Estimates, from a fitted model

We note that Zr0.9Nb0.1Ir has an ML-estimated Young modulus of 222 GPa.